A fitted model's guesses for materials that may not exist (not first-principles results)

ML-r²SCAN+rVV10 predicts that the rhombohedral trifluoride-structured AlF₃ (101̄0)–Sn (100) interface (remark: this method failed a lab check) has a work of separation of 0.19 J/m^2.
ML-r²SCAN+rVV10 predicts that the Si-terminated X1 oxyorthosilicate-structured La₂SiO₅ (010)–Mg (0001) interface (remark: this method failed a lab check) has a work of separation of 0.72 J/m^2.
ML-r²SCAN+rVV10 gives the rock salt-structured CaO (001)–Al (001) interface (remark: this method failed a lab check) a work of separation of 0.87 J/m^2.
ML-r²SCAN+rVV10 gives the M′-fergusonite-structured YTaO₄ (010)–Nb (110) interface (remark: this method failed a lab check) a work of separation of 1.60 J/m^2.
ML-r²SCAN+rVV10 predicts that the CrB-structured YSi (111)–La (111) interface (remark: this method failed a lab check) has a work of separation of 2.02 J/m^2.
ML-r²SCAN+rVV10 gives the B-terminated aluminium diboride-structured HfB₂ (0001)–Cu (111) interface (remark: this method failed a lab check) a work of separation of 4.08 J/m^2.
ML-r²SCAN+rVV10 gives the α-MoB-structured MoB (112)–Ni (001) interface (remark: this method failed a lab check) a work of separation of 4.69 J/m^2.
ML-r²SCAN+rVV10 gives the rock salt-structured ZrN (001)–Au (001) interface (remark: this method failed a lab check) a work of separation of 2.53 J/m^2.
ML-r²SCAN+rVV10 gives the rutile-structured RuO₂ (110)–Ca (111) interface (remark: this method failed a lab check) a work of separation of 3.95 J/m^2.
ML-r²SCAN+rVV10 predicts that the molybdite-structured MoO₃ (100)–Bi (0001) interface (remark: this method failed a lab check) has a work of separation of 0.42 J/m^2.
ML-r²SCAN+rVV10 gives Ga(010) on Li2O(110) (antifluorite structure) (remark: this method failed a lab check) a work of separation of 0.95 J/m^2.
ML-r²SCAN+rVV10 predicts that Cd(0001) on LiTaO3(10−10) (lithium niobate structure) (remark: this method failed a lab check) has a work of separation of 0.41 J/m^2.
ML-r²SCAN+rVV10 predicts that the litharge-structured SnO (001)–Ta (110) interface (remark: this method failed a lab check) has a work of separation of 1.67 J/m^2.
ML-r²SCAN+rVV10 gives the TaN-terminated ε-Fe2N-structured Ta₂N (101̄1)–Fe (110) interface (remark: this method failed a lab check) a work of separation of 3.47 J/m^2.
ML-r²SCAN+rVV10 predicts that the Mg-terminated cubic perovskite-structured KMgF₃ (001)–Pd (111) interface (remark: this method failed a lab check) has a work of separation of 0.63 J/m^2.
ML-r²SCAN+rVV10 predicts that the rutile-structured MgF₂ (100)–Rh (001) interface (remark: this method failed a lab check) has a work of separation of 0.51 J/m^2.
ML-r²SCAN+rVV10 gives the GeO₂ (101) (rutile type)–NiAl (110) interface (remark: this method failed a lab check) a work of separation of 1.93 J/m^2.
ML-r²SCAN+rVV10 predicts that the ruthenium diboride-structured RuB₂ (110)–Cu (001) interface (remark: this method failed a lab check) has a work of separation of 3.55 J/m^2.
ML-r²SCAN+rVV10 gives the thortveitite-structured Y₂Si₂O₇ (111)–Cu (001) interface (remark: this method failed a lab check) a work of separation of 0.89 J/m^2.
ML-r²SCAN+rVV10 predicts that Nb(110) on Ni2Si(101) (Co2Si structure) (remark: this method failed a lab check) has a work of separation of 4.50 J/m^2.
ML-r²SCAN+rVV10 predicts that the wolframite-structured InTaO₄ (010)–Cu₃Au (111) interface (remark: this method failed a lab check) has a work of separation of 1.20 J/m^2.
ML-r²SCAN+rVV10 gives Ga(010) on SrMoO4(001) (scheelite structure) (remark: this method failed a lab check) a work of separation of 0.54 J/m^2.
ML-r²SCAN+rVV10 gives the BaO-terminated cubic perovskite-structured BaSnO₃ (001)–Os (0001) interface (remark: this method failed a lab check) a work of separation of 0.75 J/m^2.
ML-r²SCAN+rVV10 gives Al(001) on ZnO(11−20) (wurtzite structure) (remark: this method failed a lab check) a work of separation of 1.70 J/m^2.
ML-r²SCAN+rVV10 predicts that CoAl(110) on O-ended PtCoO2(01−11) (delafossite structure) (remark: this method failed a lab check) has a work of separation of 2.87 J/m^2.
ML-r²SCAN+rVV10 predicts that the rutile-structured RuO₂ (101)–W (110) interface (remark: this method failed a lab check) has a work of separation of 4.40 J/m^2.
ML-r²SCAN+rVV10 predicts that the BN (0001) (layered boron nitride type)–Ag (001) interface (remark: this method failed a lab check) has a work of separation of 0.43 J/m^2.
ML-r²SCAN+rVV10 predicts that the fluorite-structured CeO₂ (111)–K (110) interface (remark: this method failed a lab check) has a work of separation of 0.98 J/m^2.
ML-r²SCAN+rVV10 predicts that the rhombohedral perovskite-structured LaAlO₃ (101̄0)–Pb (001) interface (remark: this method failed a lab check) has a work of separation of 0.44 J/m^2.
ML-r²SCAN+rVV10 gives the rutile-structured IrO₂ (101)–Tl (0001) interface (remark: this method failed a lab check) a work of separation of 1.58 J/m^2.
ML-r²SCAN+rVV10 predicts that the W-terminated CuAl2-structured W₂B (001)–Mo (110) interface (remark: this method failed a lab check) has a work of separation of 5.97 J/m^2.
ML-r²SCAN+rVV10 gives the B-type pentoxide-structured Nb₂O₅ (110)–Nb (110) interface (remark: this method failed a lab check) a work of separation of 2.45 J/m^2.